Surrogate-model predictions for known or invented materials (not calculations).

When YSrSi2Ge2N7 in Cc, #9 is calculated with ML-r2SCAN meta-GGA, the static dielectric constant is 14.6.

When AcLa3Mg2Ge2O12 in P-421m is calculated with ML-r2SCAN meta-GGA, the static dielectric constant is 18.9.

We ran ML-r2SCAN meta-GGA on BeZnS2 in I-42d, #122 and found that its static dielectric constant is 8.1.

When Al2P2O7F2 in P-3, #147 is calculated with ML-r2SCAN meta-GGA, the static dielectric constant is 4.73.

We ran ML-r2SCAN meta-GGA on Cu2PtO3 in Cccm and found that its static dielectric constant is 10.6.

When CrTl3F6 in Pna21, #33 is calculated with ML-r²SCAN+U and HSE06, the static dielectric constant is 15.6.

When RaY2Te4 in P2/m is calculated with ML-r²SCAN and r²SCAN+rVV10, the static dielectric constant is 13.7.

We ran ML-r2SCAN meta-GGA on GaKRb2F6 in R-3m, #166 and found that its static dielectric constant is 7.1.

When Pt2SnO6 in C2/m is calculated with ML-r²SCANh, the static dielectric constant is 9.7.

We ran ML-r²SCAN and r²SCAN+rVV10 on Sc3AsSe6 in F222, #22 and found that its static dielectric constant is 25.4.

When As2O5 in Cmcm is calculated with ML-r²SCAN and r²SCAN+rVV10, the static dielectric constant is 9.7.

When La2WO5(O2) in C2/c is calculated with ML-r²SCAN and HSE06, the static dielectric constant is 18.1.

We ran ML-r²SCAN and HSE06 on CoO2H in P21/m, #11 and found that its static dielectric constant is 8.2.

We ran ML-r²SCAN+U and HSE06 on MnTiO4 in P21/c and found that its static dielectric constant is 52.2.

We ran ML-r²SCANh on Hg8CrP15 in P212121, #19 and found that its static dielectric constant is 18.3.

When Li4CuTeO6 in P21/m is calculated with ML-r2SCAN meta-GGA, the static dielectric constant is 14.1.

We ran ML-r2SCAN meta-GGA on MoNiO4 in F-43m, #216 and found that its static dielectric constant is 4.43.

When BaBiInWO6 in P21/m is calculated with ML-r2SCAN meta-GGA, the static dielectric constant is 35.5.

When MgV5O12 in P1 is calculated with ML-r²SCAN+U and HSE06, the static dielectric constant is 11.4.

We ran ML-r2SCAN meta-GGA on CdAg2SiS4 in I-42m, #121 and found that its static dielectric constant is 8.9.

We ran ML-r²SCANh on Ag2BaGeS4 in I222, #23 and found that its static dielectric constant is 10.7.

We ran ML-r²SCAN+U and HSE06 on FeAsO4 in P-4m2, #115 and found that its static dielectric constant is 10.1.

We ran ML-r2SCAN meta-GGA on ScZn2AgTe4 in I-42m, #121 and found that its static dielectric constant is 10.5.

When LaKP4O12 in P21/c is calculated with ML-r2SCAN meta-GGA, the static dielectric constant is 6.8.